BiFe7O32P8 (P1, no. 1), tin replacing bismuth by an ML model of the study of a defect (r2SCAN, against HSE06's band edges, with one trapped carrier's self-interaction removed) (remark: further charges may be stable) → defect formation energy at mid-gap under the most favorable growth conditions 1.26 eV
CoGeS (Pbca, no. 61), sulfur vacancy, in the growth limit that most favours this defect by ML-r2SCAN+rVV10 with HSE06 band edges (remark: further charges may be stable) → E_form (E_F at midgap) 2.33 eV
a-Hf2Sc2O7/4H-SiC by ML-r2SCAN with hybrid band edges (remark: a learned potential made the glass; this method failed a lab check) → conduction band lineup (Hf2Sc2O7 measured from 4H-SiC) 0.73 eV
crystalline Cr3Mo on an a-HfSiO4 substrate by ML-DFT-r2SCAN (remark: a learned potential made the glass; this method failed a lab check) → Φ_m,eff 4.23 eV
a-Be0.5Zr0.5O0.91N0.39/silicon by ML-r2SCAN with hybrid band edges (remark: a learned potential made the glass; this method failed a lab check) → conduction band lineup (Be0.5Zr0.5O0.91N0.39 measured from Si) 1.00 eV
Ba3Ag8 (P63mc) by ML-DFT-r2SCAN → estimated band gap 0.00 eV
Cu (Fm-3m, no. 225), dilute V impurity by ML-DFT-r2SCAN → solution enthalpy referenced to the pure solute element 0.81 eV
Cu2ZnSiO2S2 (C2), (100) surface, from the bulk band edges by ML-DFT-HSE06 → valence band maximum below the vacuum level 5.31 eV
RaHf3In2Cu2Te9 (P21/m) by ML-r2SCAN+rVV10 → enthalpy of formation -0.81 eV atom⁻¹
Fe6LaSi4 (P-6m2, no. 187) by ML-DFT-PBEsol → electron-phonon resistivity at 300 K 105 μΩ cm
Zn (Fm-3m, no. 225), dilute Al impurity by ML-DFT-r2SCAN → solution enthalpy referenced to the pure solute element 0.05 eV
rock-salt potassium fluoride (100) grown on cubic gallium phosphide (110) by ML-r2SCAN+rVV10 (remark: this method failed a lab check) → interfacial work of separation 0.24 J/m2
magnesium (0001)/lanthanum indate (100) (orthorhombic perovskite structure) interface by ML-r2SCAN+rVV10 (remark: this method failed a lab check) → interfacial work of separation 1.73 J/m2
In0.3125Ga0.6875As0.75Sb0.25–indium arsenide heterointerface on InP0.75Sb0.25(001) by ML-HSE06+SOC (remark: this method failed a lab check) → conduction band lineup (InAs measured from In0.3125Ga0.6875As0.75Sb0.25) -0.21 eV
potassium (110)/tantalum pentoxide (100) (B-type pentoxide structure) interface by ML-r2SCAN+rVV10 with HSE06 band edges → Schottky barrier Φ_n 0.21 eV